Machine-learning estimates, not calculations

{"formula": "β-Si3N4", "case": "substitutional P on the N site paired with a single Mn interstitial at nearest-neighbour distance", "xc": "estimated HSE06", "energy gain upon P_N(+1) + Mn_i(+2) → P_N–Mn_i(+3) [eV]": 0.59}
{"formula": "anatase TiO2", "case": "Mn(i), q = +4", "xc": "ML-estimated r2SCAN", "hopping barrier for long-range diffusion [eV]": 1.21}
{"formula": "4H-SiC", "case": "F occupying one C site adjacent to a single S atom replacing C", "xc": "surrogate HSE06", "remark": "shallow levels aren't counted", "transition level above valence band (+2/+1) [eV]": 2.04}
{"formula": "bulk 2H-MoS2", "case": "complex of substitutional W on the Mo sublattice and a Cl interstitial", "xc": "surrogate HSE06", "remark": "shallow levels aren't counted", "0/-1 ionization level above the VBM [eV]": 1.22}
{"formula": "monoclinic ZrO2", "case": "Ba on Zr's site next to C on O's site", "xc": "estimated HSE06", "fixed-charge binding energy for Ba_Zr(-2) + C_O(0) → Ba_Zr–C_O(-2) [eV]": 1.13}
{"formula": "cubic BAs", "sg": "F-43m", "case": "complex of Cl in place of one As atom and Zr at a B site", "xc": "surrogate HSE06", "remark": "shallow levels aren't counted", "(+2/+1) level measured from the valence band maximum [eV]": 0.45}
{"formula": "alpha-Al2O3", "case": "Ga_Al substitutional defect and the Lu-on-Al substitution side by side", "xc": "estimated HSE06", "remark": "shallow levels aren't counted", "+1/0 level, VBM-referenced [eV]": 0.42}
{"formula": "ferroelectric orthorhombic HfO2", "case": "Ta_Hf substitution next to an extra, interstitial copper atom", "xc": "ML-predicted HSE06", "remark": "shallow levels aren't counted", "energy of the +3/+2 transition above the valence band top [eV]": 2.04}
{"formula": "zinc-blende InP", "case": "nearest-neighbor pair of substitutional scandium on the indium sublattice and gallium at a phosphorus site", "xc": "ML-predicted HSE06", "binding energy (positive if they attract) (Fermi level at the conduction band's bottom) [eV]": -0.06}
{"formula": "InGaZnO4", "sg": "P2/m", "case": "complex of an As_O substitution and Na in place of one Zn atom, an ordered alloy", "xc": "ML-predicted HSE06", "remark": "shallow levels aren't counted", "transition level for +2/+1 relative to the VBM [eV]": 1.74}
{"formula": "β-Ga2O3", "sg": "C2/m", "case": "O interstitial beside N at an O site", "xc": "surrogate HSE06", "remark": "shallow levels aren't counted", "ε(+2/+1) − E_V [eV]": 1.83}
{"formula": "CdTe", "sg": "F-43m", "case": "Hf migration by the vacancy mechanism, zinc-blende, on Cd's site, paired with a vacancy of Cd, charge -2", "xc": "estimated r2SCAN", "energy barrier for diffusion (excluding formation) [eV]": 1.37}